At the ML-r2SCAN level, ZrMnO4 in C2/m shows an average volume per atom of 11.8 Å³/atom.
At the ML-r2SCAN level, Y6Hf3Mg22Ag9Pt6 in P6/mmm shows an average volume per atom of 20.5 Å³/atom.